{"formula": "Sr₂PI", "sg": "R-3m", "xc": "ML-hybrid DFT (HSE06)", "estimated direct gap E_g,dir with spin-orbit coupling included [eV]": 2.35}
{"formula": "PbIn₂Na₂O₆", "sg": "C2/m", "xc": "ML-hybrid DFT (HSE06)", "estimated direct gap E_g,dir with spin-orbit coupling included [eV]": 3.07}